{"compound": "Na2Mg2Si2O7", "space_group": "P-31m", "method": "ML-r2SCAN with spin–orbit coupling", "valence spin splitting [meV]": 0.00}
{"compound": "Cs2BeS2 (cesium beryllium sulfide)", "space_group": "P21/c", "method": "ML-r2SCAN with spin–orbit coupling", "valence spin splitting [meV]": 0.00}
{"compound": "H25C19IN4O9", "space_group": "P63/mmc", "method": "ML-r2SCAN with spin–orbit coupling", "valence spin splitting [meV]": 0.00}
{"compound": "K2CuCoSe4", "space_group": "Fddd", "method": "ML-r2SCAN with spin–orbit coupling", "valence spin splitting [meV]": 0.00}
{"compound": "SnBr4 (tin bromide)", "space_group": "P-43m", "method": "ML-r2SCAN with spin–orbit coupling", "valence spin splitting [meV]": 0.00}
{"compound": "LiPr2ZrZnIrO9", "space_group": "P21/c", "method": "ML-r2SCAN with spin–orbit coupling", "valence spin splitting [meV]": 0.00}
{"compound": "TaCl5", "space_group": "C2/m", "method": "ML-r2SCAN with spin–orbit coupling", "valence spin splitting [meV]": 0.00}
{"compound": "CsTlBeBr4 (cesium thallium beryllium bromide)", "space_group": "P21/m", "method": "ML-r2SCAN with spin–orbit coupling", "valence spin splitting [meV]": 0.00}
{"compound": "K2SnSi3O9", "space_group": "P63/m", "method": "ML-r2SCAN with spin–orbit coupling", "valence spin splitting [meV]": 0.00}
{"compound": "K3Be4Tl3SnF16", "space_group": "P-3m1", "method": "ML-r2SCAN with spin–orbit coupling", "valence spin splitting [meV]": 0.00}
{"compound": "CaAgP (calcium silver phosphide)", "space_group": "Cmcm", "method": "ML-r2SCAN with spin–orbit coupling", "valence spin splitting [meV]": 0.00}
{"compound": "YSbS4", "space_group": "P21/c", "method": "ML-r2SCAN with spin–orbit coupling", "valence spin splitting [meV]": 0.00}
{"compound": "C21H15NSn", "space_group": "P-1", "method": "ML-r2SCAN with spin–orbit coupling", "valence spin splitting [meV]": 0.00}
{"compound": "HoPa2B3Br2O8", "space_group": "P-1", "method": "ML-r2SCAN with spin–orbit coupling", "valence spin splitting [meV]": 0.01}
{"compound": "Pb2IClF2", "space_group": "P4mm", "method": "ML-r2SCAN with spin–orbit coupling", "valence spin splitting [meV]": 25.00}
{"compound": "Tl3BiSe3 (thallium bismuth selenide)", "space_group": "P21/m", "method": "ML-r2SCAN with spin–orbit coupling", "valence spin splitting [meV]": 0.00}